Compound	Space group	Functional	Mean electron effective mass [m_e]
Ga₅ZnRa₂Rb₃As₁₆	P1, no. 1	ML-r2SCAN+rVV10	0.46